Rough figures, taken from calculations and perturbed at random.

Within approximate DFT-r2SCAN, the partition energy (inside Si0.75Ge0.25 less inside Si) for an interfacial Mg_Ge or Mg_Si defect in the Si₀.₇₅Ge₀.₂₅/Si(110) heterostructure (1.19×10¹⁴/cm²) (remark: another sort of site lies lower; the alloy is an ordered stand-in) comes to about -0.4 eV.
Turning to Co in W at 900 K, the approximate DFT-r2SCAN segregation energy at the deepest site amounts to about -1.9 eV.
Approximate DFT-HSE06 puts the energy relative to the main interface site (in place of Ge, in the first atomic layer of Ge) for the GaAs/Ge(110) heterojunction with Sb replacing an interfacial Ge atom (1.46×10¹⁴/cm²) at 0.04 eV.
At the approximate DFT-HSE06 level, the binding energy (positive if they attract) (v_Ca(0) + v_Ca(0) → v_Ca–v_Ca(0)) for V_Ca–V_Ca in fluorite calcium fluoride (remark: the host may rearrange around v_Ca–v_Ca(0); the host may rearrange around v_Ca(0)) is about 1.50 eV.
Approximate r²SCAN (Ansatz, on VASP's structure, k points: 4) puts the shift of the electron barrier for sample 4 of silicon contacted by amorphous Ti₀.₃₃Si₀.₆₇ with the Si atom at site 3 of plane 1 (adjacent to 1 Ti and 3 Si) replaced by Ga at about 0.14 eV.
For reference, the approximate r²SCAN+rVV10 work of separation for Pnma PdSi(011) on P21/m NbSe3(10-2) is 0.52 J/m².
This section concerns C on O's site next to Ge on Si's site in alpha-quartz SiO2 (P3221) (remark: C_O–Ge_Si can rearrange into a lower defect), whose transition level above valence band (0/-1) in approximate DFT-HSE06 is about 4.5 eV.
